ML-r2SCANh predicts that SrMgO2 in C2/m (remark: without LO-TO splitting) has an ω<sub>max</sub>(Γ) of 655 cm-1.
ML-r2SCAN+rVV10 gives Nb2O5 in C2/m (remark: without LO-TO splitting) an ω<sub>max</sub>(Γ) of 931 cm-1.
ML-DFT-r2SCAN predicts that AgInCr<sub>4</sub>Te<sub>8</sub> in F-43m (remark: without LO-TO splitting) has an ω<sub>max</sub>(Γ) of 241 cm-1.
ML-r2SCAN+U+rVV10 predicts that Mn(SeO4)2 in C2/m (remark: without LO-TO splitting) has an ω<sub>max</sub>(Γ) of 1017 cm-1.
ML-r2SCAN+rVV10 gives Cd<sub>6</sub>GeTe<sub>8</sub> in P-42m (remark: without LO-TO splitting) an ω<sub>max</sub>(Γ) of 201 cm-1.
ML-DFT-r2SCAN gives ordered Ga<sub>0.75</sub>Al<sub>0.25</sub>P in Pm (remark: without LO-TO splitting) an ω<sub>max</sub>(Γ) of 434 cm-1.
ML-DFT-r2SCAN gives BaCd(CO<sub>3</sub>)<sub>2</sub> in C2/c (remark: without LO-TO splitting) an ω<sub>max</sub>(Γ) of 1488 cm-1.
ML-DFT-r2SCAN predicts that C12H8N2O6U in Cm (remark: without LO-TO splitting) has an ω<sub>max</sub>(Γ) of 3274 cm-1.
ML-PBEsol+U predicts that MgV<sub>2</sub>Fe<sub>4</sub>Rh<sub>2</sub>O<sub>12</sub> in Cmcm (remark: without LO-TO splitting) has an ω<sub>max</sub>(Γ) of 720 cm-1.
ML-r2SCAN+rVV10 gives Mg<sub>3</sub>SbAs in P3m1 (remark: without LO-TO splitting) an ω<sub>max</sub>(Γ) of 288 cm-1.
ML-r2SCAN+U predicts that Li<sub>2</sub>Mn(OH)<sub>6</sub> in P2<sub>1</sub>/c (remark: without LO-TO splitting) has an ω<sub>max</sub>(Γ) of 3775 cm-1.
ML-DFT-r2SCAN predicts that Ba<sub>3</sub>InN<sub>3</sub> in P6<sub>3</sub>/m (remark: without LO-TO splitting) has an ω<sub>max</sub>(Γ) of 531 cm-1.
ML-r2SCAN+rVV10 gives RaFe2Se4 in I4/m (remark: without LO-TO splitting) an ω<sub>max</sub>(Γ) of 300 cm-1.
ML-r2SCAN+rVV10 gives Ba2TeSe in C2 (remark: without LO-TO splitting) an ω<sub>max</sub>(Γ) of 127 cm-1.
ML-DFT-r2SCAN gives PtCoSe<sub>2</sub> in P6<sub>3</sub>/mmc (remark: without LO-TO splitting) an ω<sub>max</sub>(Γ) of 292 cm-1.
ML-r2SCAN+rVV10 predicts that BaCdTe<sub>2</sub> in R-3m (remark: without LO-TO splitting) has an ω<sub>max</sub>(Γ) of 140 cm-1.